CaHfSe3 [Imma]; ML-DFT (r2SCAN); static dielectric constant: 40
K4BeP2 [R-3m], K and P on each other's sites, charge: 0; ML-r²SCAN+rVV10; energy to exchange two nearby atoms: 3.2 eV
Mg3O4Zn [P63/mmc]; ML-DFT (r2SCAN); static dielectric constant: 10
O8Pb2Ti3 [C2/m], substitutional Nb impurity at the Ti site (NbTi); ML-r²SCAN+rVV10 with HSE06 band edges (remark: further charges may be stable); transition level above valence band (+1/0): 2.3 eV
TaNi3/InGaAs2 (001) metal-semiconductor junction; ML-DFT (r2SCAN); interface energy: 1.0 J/m²
amorphous Mn17Sb14Se69; ML-r²SCAN+D3 (remark: a learned potential made the glass); formation energy: -0.3 eV/atom
a-Bi28.3Ba14.6O57.1; ML-r²SCAN+rVV10 (remark: a learned potential made the glass); formation energy: -1.8 eV/atom
Be12CuH12N12 [C2/c]; ML-hybrid DFT (HSE06); predicted band gap: 2.9 eV
Hg4Pr [Imma]; ML-DFT (r2SCAN); mean linear thermal expansion at 300 K: 22 ppm/K
Au10Ba3BiP [I4/mmm]; ML-DFT (r2SCAN) (remark: without LO-TO splitting); highest zone-center phonon: 245 cm⁻¹
PtS2 monolayer supported on Nb2CS2; ML-r²SCAN+rVV10; unrelaxed work of separation: 0.3 J/m²
BiGaO6Sb [I212121]; ML-DFT (r2SCAN) (remark: without LO-TO splitting); highest zone-center phonon: 698 cm⁻¹